YbOF (No. 216) (300 K) was studied in ML-DFT-r2SCAN, where its lattice thermal diffusivity equals 4.4 mm²/s.
Na₄GeO₄ (No. 2) (300 K) was studied in ML-DFT-r2SCAN, where its lattice thermal diffusivity equals 1.27 mm²/s.
Within ML-r²SCAN+rVV10, Ba₂SrSbAs (No. 218) (300 K) is found to have a lattice thermal diffusivity of 0.86 mm²/s.
SbGeTe₃ (No. 148) (300 K) was studied in ML-r²SCAN+rVV10, where its lattice thermal diffusivity equals 1.52 mm²/s.
Within ML-r²SCAN+rVV10, MgAl₂SnAs₄ (No. 121) (300 K) is found to have a lattice thermal diffusivity of 14.8 mm²/s.
Within ML-DFT-r2SCAN, Cs3(NH3)4H3 (I-43d) (at 300 K) is found to have a lattice thermal diffusivity of 0.54 mm²/s.
Within ML-r²SCAN+rVV10, Gd3YSc4Te12 (P-1) (at 300 K) is found to have a lattice thermal diffusivity of 1.18 mm²/s.
Fr2K2VCoF8 (I4/mmm) (at 300 K) was studied in ML-r²SCAN+U, where its lattice thermal diffusivity equals 0.60 mm²/s.
Within ML-DFT-r2SCAN, Y₆Hf₂Se₃O₃F₁₄ (No. 2) (300 K) is found to have a lattice thermal diffusivity of 0.83 mm²/s.
Ba₂F₃I (No. 164) (300 K) was studied in ML-DFT-r2SCAN, where its lattice thermal diffusivity equals 1.31 mm²/s.
Bi3InO6 (R3m) (at 300 K) was studied in ML-r²SCAN+rVV10, where its lattice thermal diffusivity equals 0.85 mm²/s.
ZnCo₂SbO₆ (No. 146) (300 K) was studied in ML-r²SCAN+U, where its lattice thermal diffusivity equals 2.93 mm²/s.